CaGa2O4 [Pnma], Ca migration by the interstitial mechanism, charge: 2, path: the easiest | ML-r2SCAN on a learned potential's paths | migration energy ΔE$_m$: 1.93 eV
In$_{0.1875}$Al$_{0.8125}$As$_{0.4375}$P$_{0.5625}$/In$_{0.0625}$Al$_{0.9375}$As$_{0.25}$P$_{0.75}$ heterojunction, (001) orientation, at the in-plane lattice constant of GaP | ML-HSE06+SOC (remark: this method failed a lab check) | valence-band offset (In$_{0.1875}$Al$_{0.8125}$As$_{0.4375}$P$_{0.5625}$ minus In$_{0.0625}$Al$_{0.9375}$As$_{0.25}$P$_{0.75}$): 0.25 eV